Machine-learning estimates, not calculations

4H-SiC, vacancy-assisted K on C sites (with V_C) [-2]
functional: ML-HSE06
activation energy for migration: 3.99 eV

m-HfO2, Nb atom occupying a Hf site paired with a Cu atom at an interstitial site
functional: estimated HSE06
remark: shallow levels aren't counted
ε(+1/0) − E_V: 4.09 eV